Machine-learning estimates, not calculations

Formula	Theory	Remark	Work of separation [J/m²]
film of orthorhombic CoGe2(110) on cubic InTe(110)	ML-r2SCAN+rVV10	-	1.55
film of hexagonal V2AlC(0001) on tetragonal CuInSe2(103)	ML-r2SCAN+rVV10	this method failed a lab check: work of separation	2.97